Estimates for ideal, clean interfaces

{"formula": "Fm-3m Rh(100) on F-43m AlAs(111)A", "xc": "surrogate r2SCAN+rVV10", "remark": "this method failed a lab check: work of separation", "work of separation (WoS) [J m⁻²]": 3.11}
{"formula": "P63/mmc Ti3AlC2(0001) on Pm-3m LaZn(110)", "xc": "surrogate r2SCAN+rVV10", "work of separation (WoS) [J m⁻²]": 2.76}
{"formula": "cubic InSb (110) covered by rhombohedral KPrTe₂ (10-14)", "xc": "surrogate r2SCAN+rVV10", "work of separation (WoS) [J m⁻²]": 0.42}
{"formula": "tetragonal Hf₂Ge (211) covered by hexagonal Ta₂AlC (0001)", "xc": "surrogate r2SCAN+rVV10", "work of separation (WoS) [J m⁻²]": 4.61}
{"formula": "cubic LiI (100) covered by hexagonal Dy (0001)", "xc": "surrogate r2SCAN+rVV10", "remark": "this method failed a lab check: work of separation", "work of separation (WoS) [J m⁻²]": 0.55}
{"formula": "hexagonal YSi₂ (10-11) covered by cubic Cu (111)", "xc": "surrogate r2SCAN+rVV10", "work of separation (WoS) [J m⁻²]": 2.35}
{"formula": "cubic SnTe (110) covered by cubic SiGe (110)", "xc": "surrogate r2SCAN+rVV10", "work of separation (WoS) [J m⁻²]": 1}
{"formula": "Fe (110)/TiSi₂ (111) (C54 type) stack", "xc": "surrogate r2SCAN+rVV10", "remark": "this method has passed no lab check, and failed one on pairs that react", "interfacial cleavage energy [J m⁻²]": 4.06}